Ca3Si16Ni11P (space group P-6m2, No. 187) by ML-r2SCAN => predicted band gap 0.00 eV
N8H16Cl5NbO2 (space group P-1, No. 2) by ML-r2SCAN+rVV10 => predicted band gap 2.63 eV
CsLiIn12Rh10 (space group Pmmn, No. 59) by ML-r2SCAN+rVV10 => predicted band gap 0.00 eV
Rb2Ba2Si2O7 (space group P-3m1, No. 164) by ML-r2SCAN => predicted band gap 4.80 eV